{"formula": "Mg32OSe31", "sg": "No. 215", "xc": "ML-HSE06 hybrid DFT", "estimated band-gap energy [eV]": 3.17}
{"formula": "AgSbS2 (110) surface", "sg": "No. 15", "case": "from the bulk band edges", "xc": "ML-HSE06 hybrid DFT", "E_vac − E_VBM [eV]": 5.52}
{"formula": "NiW2O7 (nickel tungsten oxide)", "sg": "No. 52", "case": "(012) slab", "xc": "ML-r2SCAN meta-GGA", "specific surface energy [J m-2]": 0.71}
{"formula": "β-Ga2O3/β-Al0.25Ga1.75O3 on β-In0.5Ga1.5O3(001)", "xc": "an ML model of a dielectric-dependent hybrid+SOC", "remark": "this method failed a lab check", "CBO (β-Al0.25Ga1.75O3 relative to β-Ga2O3) [eV]": 0.16}
{"formula": "intermetallic HfZn2", "sg": "No. 227", "xc": "ML-r2SCAN meta-GGA", "E_form [eV atom⁻¹]": -0.28}
{"formula": "K7TlSn8O12 (potassium thallium tin oxide)", "sg": "No. 146", "xc": "ML-HSE06 hybrid DFT", "estimated band-gap energy [eV]": 1.91}
{"formula": "ScAl2Cl2O3F", "sg": "No. 166", "case": "vanadium substituting for scandium", "xc": "ML-r²SCAN with HSE06 band edges", "remark": "further charges may be stable", "(+/0) thermodynamic transition level above the valence band edge [eV]": 1.99}
{"formula": "SrPRhS3", "sg": "No. 162", "xc": "ML-r2SCAN meta-GGA", "estimated band-gap energy [eV]": 0.67}
{"formula": "TaN(100)/ML GeS", "xc": "ML-r²SCAN+rVV10 with HSE06 band edges", "remark": "this method failed a lab check", "E_c − E_F at the interface [eV]": 0.79}
{"formula": "Ba5Mg2F8 (barium magnesium fluoride)", "sg": "No. 139", "case": "(211) slab", "xc": "ML-r²SCAN+U", "specific surface energy [J m-2]": 0.39}
{"formula": "intermetallic MnFe5SnAg (001) surface", "sg": "No. 99", "xc": "ML-r2SCAN meta-GGA", "specific surface energy [J m-2]": 0.91}
{"formula": "ZrCo4Sn6", "sg": "I-42m", "xc": "ML-r2SCAN meta-GGA", "ħω_p [eV]": 2.67}
{"formula": "VMn8C2B9", "sg": "No. 63", "xc": "ML-r2SCAN meta-GGA", "estimated band-gap energy [eV]": 0.00}
{"formula": "Mg2TeSe", "sg": "No. 194", "xc": "ML-r²SCAN+rVV10", "estimated band-gap energy [eV]": 1.31}
{"formula": "intermetallic PtGa2CuAu4", "sg": "No. 123", "xc": "ML-GGA-PBEsol", "bulk modulus B_0 [GPa]": 160}
{"formula": "InGaP2(110) contacted by HfSn", "xc": "ML-r2SCAN meta-GGA", "interfacial energy [J m-2]": 0.09}
{"formula": "c-BN(110) contacted by TaRh3", "xc": "ML-r²SCAN with HSE06 band edges", "remark": "this method failed a lab check", "E_c − E_F at the interface [eV]": 3.02}
{"formula": "YIn3Se6 (yttrium indium selenide)", "sg": "No. 11", "xc": "ML-r²SCAN+rVV10, quasi-harmonic to first order", "mean linear thermal expansion coefficient at 300 K from r2SCAN [10⁻⁶/K]": 12.7}
{"formula": "La4Zr3O12 (lanthanum zirconium oxide)", "sg": "No. 2", "xc": "ML-r2SCAN meta-GGA", "ε_inf": 4.32}
{"formula": "interface of LaAlxSc1−xO3 (x = 0.25) with NaSbO3 (substrate: PbSnO3(001))", "xc": "an ML model of a dielectric-dependent hybrid+SOC", "remark": "this method failed a lab check", "CBO (NaSbO3 relative to LaAl0.25Sc0.75O3) [eV]": -3.96}
{"formula": "CdTcCl6 (cadmium technetium chloride)", "sg": "No. 162", "xc": "ML-r²SCAN and r²SCAN+rVV10", "static dielectric constant κ": 6.10}
{"formula": "Fm-3m AgBr(110) on F-43m InSb(110)", "xc": "ML-r²SCAN+rVV10 with HSE06 band edges", "VBO (AgBr relative to InSb) [eV]": -1.30}
{"formula": "AlBO3", "sg": "No. 167", "xc": "ML-HSE06 hybrid DFT", "ε_inf": 2.98}
{"formula": "Ta2FeCoSiSb (011) surface", "sg": "No. 31", "case": "from the bulk band edges", "xc": "ML-HSE06 hybrid DFT", "E_vac − E_VBM [eV]": 4.75}
{"formula": "CaSm2Se4 (calcium samarium selenide)", "sg": "No. 62", "xc": "ML-r²SCAN+rVV10", "bulk modulus B_0 [GPa]": 55}
{"formula": "Cu2In2Se3S", "sg": "No. 5", "xc": "ML-r²SCAN+rVV10", "shear modulus G [GPa]": 24.1}
{"formula": "monolayer BiOI on NiSi2(110)", "xc": "ML-r²SCAN+rVV10", "rigid work of separation [J m-2]": 0.29}
{"formula": "Ag2CdSiSeS3", "sg": "No. 8", "xc": "ML-r²SCAN+rVV10", "estimated band-gap energy [eV]": 1.20}
{"formula": "AlSi2ON3", "sg": "No. 11", "case": "(N_Si + Si_N) defect complex, charge: 0", "xc": "ML-r2SCAN meta-GGA", "formation energy of a close antisite pair [eV]": 11.19}
{"formula": "Ba2MgGa2As4 (barium magnesium gallium arsenide)", "sg": "No. 12", "case": "(100) slab, from the bulk band edges", "xc": "ML-r²SCAN+rVV10", "E_vac − E_VBM [eV]": 4.09}
{"formula": "amorphous Hf85Cu15 oxide", "xc": "ML-r²SCAN with HSE06's shift", "remark": "a learned potential made the glass; this method failed a lab check", "estimated Tauc band gap [eV]": 4.47}
{"formula": "interface of AgTaO3 with PbHfxSn1−xO3 (x = 0.25) (substrate: YInO3(001))", "xc": "an ML model of a dielectric-dependent hybrid+SOC", "remark": "this method failed a lab check", "CBO (PbHf0.25Sn0.75O3 relative to AgTaO3) [eV]": 0.21}